Estimated by a model fitted to DFT

CdZnTe2(112) [zincblende (110)]/cubic ZrO2(110) junction | surrogate r²SCAN+rVV10 | work of separation W_sep 0.77 J m⁻²
ScPt3(111)/ZrRh3(110) junction | surrogate r²SCAN+rVV10 | work of separation W_sep 3.74 J m⁻²
Al(111)/Ca3BN3(110) junction | surrogate r²SCAN+rVV10 (remark: this method failed a lab check: work of separation) | work of separation W_sep 1.22 J m⁻²
TmIn3(110)/WSi2(001) junction | surrogate r²SCAN+rVV10 | work of separation W_sep 2.42 J m⁻²
P-3m1 Ag2BaS2(10-11) on I41/a SrMoO4(101) | surrogate r²SCAN+rVV10 | work of separation W_sep 0.58 J m⁻²
Cmmm Ta5B6(010) on C2/m Ta2Te3(20-1) | surrogate r²SCAN+rVV10 | work of separation W_sep 0.95 J m⁻²
P4/mbm V3B2(201) on Fm-3m Co2FeAl(100) | surrogate r²SCAN+rVV10 | work of separation W_sep 4.81 J m⁻²
P4/nmm Ta2Se(001) on Pnnm PtGe2(010) | surrogate r²SCAN+rVV10 | work of separation W_sep 0.59 J m⁻²
Mo(110)/ZnGa2S4(100) junction | surrogate r²SCAN+rVV10 (remark: this method failed a lab check: work of separation) | work of separation W_sep 2.06 J m⁻²
CaCN2(01-12)/Li2AgSb(110) junction | surrogate r²SCAN+rVV10 | work of separation W_sep 0.66 J m⁻²
RbI(100)/CaCN2(01-12) junction | surrogate r²SCAN+rVV10 | work of separation W_sep 0.26 J m⁻²
Zr(10-11)/PtGeSe(010) junction | surrogate r²SCAN+rVV10 (remark: this method failed a lab check: work of separation) | work of separation W_sep 2.99 J m⁻²